Estimates from a network trained on simulations for known or invented materials (not first-principles results)

formula; theory; remark; VBO (first layer − the second layer) [eV]
PbHfO3/BaHf0.75Sn0.25O3 on BaSnO3(001); an ML model of a dielectric-dependent hybrid + spin-orbit coupling; this method failed a lab check; 1.15
Pb0.5Ca0.5SnO3/Ba0.5Ca0.5Hf0.25Ti0.75O3 interface on SrTiO3(001); an ML model of a dielectric-dependent hybrid + spin-orbit coupling; this method failed a lab check; 0.90
β-Ga1.75In0.25O3/β-Al1.25In0.5Ga0.25O3 interface on β-Ga2O3(001); an ML model of a dielectric-dependent hybrid + spin-orbit coupling; this method failed a lab check; 0.13
Pb0.5Ca0.5TiO3/YLuO3 interface on KTaO3(001); an ML model of a dielectric-dependent hybrid + spin-orbit coupling; this method failed a lab check; 0.82
KNbO3/AgSb0.5Ta0.5O3 interface on SrTiO3(001); an ML model of a dielectric-dependent hybrid + spin-orbit coupling; this method failed a lab check; -0.34
β-In0.5Ga1.5O3/β-Al0.25In0.25Ga1.5O3 on β-Al0.5Ga1.5O3(010); an ML model of a dielectric-dependent hybrid + spin-orbit coupling; this method failed a lab check; 0.05
β-Al1.25Ga0.75O3/β-Al1.5In0.5O3 on β-Al0.75Ga1.25O3(001); an ML model of a dielectric-dependent hybrid + spin-orbit coupling; this method failed a lab check; -0.05
SrZrO3/PbTiO3 on KTaO3(001); an ML model of a dielectric-dependent hybrid + spin-orbit coupling; this method failed a lab check; -1.58
NaTaO3/KTaO3 on PbSnO3(001); an ML model of a dielectric-dependent hybrid + spin-orbit coupling; this method failed a lab check; -0.01
BiScO3/Sr0.5Pb0.5Zr0.25Ti0.75O3 interface on K0.5Ag0.5NbO3(001); an ML model of a dielectric-dependent hybrid + spin-orbit coupling; this method failed a lab check; -0.01
SrHf0.75Ti0.25O3/Ba0.5Pb0.5Zr0.75Ge0.25O3 on LaSc0.5In0.5O3(001); an ML model of a dielectric-dependent hybrid + spin-orbit coupling; this method failed a lab check; -0.72
β-Al1.25In0.5Ga0.25O3/β-Al1.5In0.5O3 on β-Al0.5In0.25Ga1.25O3(010); an ML model of a dielectric-dependent hybrid + spin-orbit coupling; this method failed a lab check; 0.09